# Neural-network predictions for known or invented materials (not first-principles results)

| Formula | Space group | Case | Method | Remark | Result |
|---|---|---|---|---|---|
| Al3AsTe3 | Cm | Te on Al's site, in the growth that favours it most | ML-r2SCAN+rVV10 with HSE06 band edges | further charges may be stable | formation energy with Fermi level in mid gap 1.6 eV |
| La₃InO₆ | Cmc2₁ | substitutional fluorine impurity at the oxygen site, growth conditions most conducive to defect formation | ML-r2SCAN with HSE06 band edges | further charges may be stable | formation energy with Fermi level in mid gap -0.5 eV |
| BaCu2GeS4 | P3121 | Si on S's site, in the growth that favours it most | ML-r2SCAN with HSE06 band edges | further charges may be stable | formation energy with Fermi level in mid gap 3.2 eV |
| scandium oxychloride | Pmmn | substitutional nitrogen impurity at the oxygen site, growth conditions most conducive to defect formation | ML-r2SCAN+rVV10 with HSE06 band edges | further charges may be stable | formation energy with Fermi level in mid gap 1.2 eV |
| HgZn₂Se₃ | Cc | substitutional fluorine impurity at the zinc site, growth conditions most conducive to defect formation | ML-r2SCAN+rVV10 with HSE06 band edges | further charges may be stable | formation energy with Fermi level in mid gap 1.3 eV |
| indium phosphide | P6₃mc | substitutional selenium impurity at the indium site, growth conditions most conducive to defect formation | ML-r2SCAN+rVV10 with HSE06 band edges | further charges may be stable | formation energy with Fermi level in mid gap 2.4 eV |
| SrP₃ | C2/m | hydrogen at an interstitial site, growth conditions most conducive to defect formation | ML-r2SCAN with HSE06 band edges | further charges may be stable | formation energy with Fermi level in mid gap 1.2 eV |
| zincblende magnesium sulfide | - | substitutional vanadium impurity at the magnesium site, growth conditions most conducive to defect formation | ML-r2SCAN with HSE06 band edges | further charges may be stable | formation energy with Fermi level in mid gap 1.0 eV |
| LaZnPO | P4/nmm | substitutional samarium impurity at the lanthanum site, growth conditions most conducive to defect formation | ML-r2SCAN with HSE06 band edges | further charges may be stable | formation energy with Fermi level in mid gap 0.1 eV |
| InAl₃P₄ | P-43m | hydrogen at an interstitial site, growth conditions most conducive to defect formation | ML-r2SCAN with HSE06 band edges | further charges may be stable | formation energy with Fermi level in mid gap 2.0 eV |
| Ag2MnSbS4 | I-4 | interstitial Na | an ML model of the study of a defect (r2SCAN, against HSE06's band edges) | further charges may be stable | defect's formation energy in mid-gap, under the growth that favours it 1.0 eV |
| MgHgSeS | R3m | substitutional lithium impurity at the magnesium site | an ML model of the study of a defect (r2SCAN+rVV10, against HSE06's band edges) | further charges may be stable | defect's formation energy in mid-gap, under the growth that favours it 0.1 eV |